| crystal | space group | case | functional | remark | result |
|---|---|---|---|---|---|
| Ag3Sr2As3 | Immm, #71 | - | ML-r²SCAN | - | room-temperature resistivity 62 μΩ-cm |
| P-3m1 PtSe2(0001) on Fm-3m Ar(110) | - | - | ML-r²SCAN+rVV10 | this method failed a lab check | W_sep 0.14 J m⁻² |
| ScNaRbCl5 | C2/c, #15 | - | ML-r²SCAN+rVV10 | - | electron effective mass m* 3.6 mₑ |
| Fe4TeWO10 | Cc, #9 | vacant O site, under the most favorable growth conditions for the defect | ML-r²SCAN+rVV10 with HSE06 band edges | further charges may be stable | defect formation enthalpy with the Fermi energy at midgap 2.07 eV |